| crystal | space group | functional | lowest plasmon [eV] |
|---|---|---|---|
| NiAu6Al2 | C2/m | ML-r²SCAN | 13.1 |